# Estimates from a network trained on simulations for possibly hypothetical materials

crystal	functional	remark	work of interfacial separation [J m-2]
hexagonal NbN(10-10)/ZnGeO3(0001) junction, fit 2	ML-r²SCAN+rVV10	this method failed a lab check	0.68
NdS(100)/CdCN2(11-20) junction	ML-r²SCAN+rVV10	this method failed a lab check	1.14
AlGaN2(010) [wurtzite (10-10)]/ZrS3(001) junction	ML-r²SCAN+rVV10	this method failed a lab check	0.41
SiGe(110)/cubic C(111) junction	ML-r²SCAN+rVV10	this method failed a lab check	4.55